Crystal & Space group & Method & Remark & Result \\
\hline
Y10Sc5Te5Se6S10 & P2 & ML-r2SCAN+rVV10 & - & rigidity modulus 34 GPa \\
interface of AlP with AlAs₁₋ₓSbₓ (x = 0.1875) (substrate: Ge(001)) & - & ML-HSE06 with spin–orbit coupling & this method failed a lab check & valence-band edge of AlP above that of AlAs₀.₈₁₂₅Sb₀.₁₈₇₅ -0.7 eV \\
Ag(001) in contact with Si-terminated caesium chloride-structured RuSi(111) & - & ML-r2SCAN+rVV10 & this method failed a lab check & work of separation W_sep 2.2 J/m² \\
amorphous Si84Li9Ba7 oxide & - & ML-r²SCAN & a learned potential made the glass & DC dielectric constant 5.1 \\
La3FeGaSe7 & P63 & ML-r²SCAN & without LO-TO splitting & highest optical phonon frequency at Γ 270 1/cm \\
amorphous Si73Y19N8 oxide & - & ML-r2SCAN+rVV10 & a learned potential made the glass & tensile modulus 73 GPa \\
Sn₂TeAt₂ & R-3m, no. 166 & ML-r2SCAN+rVV10 & - & formation energy from the elements -0.3 eV per atom \\
stack with a mixed oxide of holmium (75%) and zirconium (25%) between amorphous SiO₂ and amorphous HfO₂ & - & ML-r²SCAN & a learned potential made the glass; this method failed a lab check; the HfO2 is largely crystalline & ΔVT -0.28 V \\
AlH₂P₃O₁₀ & P2₁/c, no. 14 & ML-r²SCAN & - & optical dielectric constant 2.4 \\
I4/mmm K2MgH4(001) on Fm-3m TaC(100) & - & ML-r2SCAN+rVV10 & this method failed a lab check & work of separation W_sep 0.6 J/m² \\
LaAlTe3 & C2/m & ML-HSE06 & - & optical dielectric constant 8 \\
interface of SrSnₓTi₁₋ₓO₃ (x = 0.75) with AgNbO₃ (substrate: KNbO₃(001)) & - & an ML model of a dielectric-dependent hybrid with spin–orbit coupling & this method failed a lab check & valence-band edge of SrSn₀.₇₅Ti₀.₂₅O₃ above that of AgNbO₃ -1.2 eV \\